| compound | method | remark | estimated optical band gap (Tauc) [eV] |
|---|---|---|---|
| Si–Nb–Y–O glass (19.4 at.% Si, 8.2 at.% Nb, 5.3 at.% Y and 67.2 at.% O) | ML-r2SCAN with HSE06's shift | a learned potential made the glass; this method failed a lab check | 4.73 |
| amorphous Ta43Fe42Hf15 oxide | ML-r2SCAN with HSE06's shift | a learned potential made the glass; this method failed a lab check | 4.32 |
| Si–Zr–B–O glass (17.5 at.% Si, 13.8 at.% Zr, 2.4 at.% B and 66.3 at.% O) | ML-r2SCAN with HSE06's shift | a learned potential made the glass; this method failed a lab check | 5.68 |
| GeSbTeSe glass (atomic ratio Ge:Sb:Te:Se = 23:22:4:51) | ML-r2SCAN with HSE06's shift | a learned potential made the glass; this method failed a lab check | 1.10 |
| amorphous Si86C14 oxynitride with 71% N | ML-r2SCAN with HSE06's shift | a learned potential made the glass; this method failed a lab check | 4.34 |
| Si–Al–B–O–N glass (19 at.% Si, 13.3 at.% Al, 8.1 at.% B, 38.8 at.% O and 20.9 at.% N) | ML-r2SCAN with HSE06's shift | a learned potential made the glass; this method failed a lab check | 5.40 |
| Si–Al–B–O–N glass (20 at.% Si, 13.4 at.% Al, 3.7 at.% B, 57.2 at.% O and 5.7 at.% N) | ML-r2SCAN with HSE06's shift | a learned potential made the glass; this method failed a lab check | 6.18 |
| Zr–La–Hf–O glass (21.5 at.% Zr, 11.3 at.% La, 2.5 at.% Hf and 64.8 at.% O) | ML-r2SCAN with HSE06's shift | a learned potential made the glass; this method failed a lab check | 5.21 |
| AsS glass (atomic ratio As:S = 4:96) | ML-r2SCAN with HSE06's shift | a learned potential made the glass; this method failed a lab check | 2.52 |
| GeSbSeS glass (atomic ratio Ge:Sb:Se:S = 17:43:16:24) | ML-r2SCAN with HSE06's shift | a learned potential made the glass; this method failed a lab check | 0.59 |
| Zr–W–O glass (19.8 at.% Zr, 10.2 at.% W and 70.1 at.% O) | ML-r2SCAN with HSE06's shift | a learned potential made the glass; this method failed a lab check | 4.19 |
| SbTeS glass (atomic ratio Sb:Te:S = 20:15:65) | ML-r2SCAN with HSE06's shift | a learned potential made the glass; this method failed a lab check | 1.26 |
| Zr–Ba–O–N glass (21.9 at.% Zr, 19.4 at.% Ba, 49.9 at.% O and 8.8 at.% N) | ML-r2SCAN with HSE06's shift | a learned potential made the glass; this method failed a lab check | 3.72 |
| La–Ti–Hf–O glass (17 at.% La, 11.2 at.% Ti, 8 at.% Hf and 63.8 at.% O) | ML-r2SCAN with HSE06's shift | a learned potential made the glass; this method failed a lab check | 4.62 |
| amorphous Al56Sr44 oxide | ML-r2SCAN with HSE06's shift | a learned potential made the glass; this method failed a lab check | 5.00 |
| amorphous Co70Al30 oxynitride with 21% N | ML-r2SCAN with HSE06's shift | a learned potential made the glass; this method failed a lab check | 3.56 |